At the ML-r²SCAN+rVV10 on a learned potential's paths level, Se vacancy diffusion in LiGeSeS in C2/m, monoclinic (ion charge: 2, path: the easiest) shows a migration energy ΔEm of 0.7 eV.